ML-r²SCAN0 gives monoclinic Hf2Na2Se5 [#12] (remark: without LO-TO splitting) a highest Γ-point phonon frequency of 241 cm-1.

ML-r²SCAN+rVV10 gives tetragonal FeMnS2 [#115] (remark: without LO-TO splitting) a highest Γ-point phonon frequency of 320 cm-1.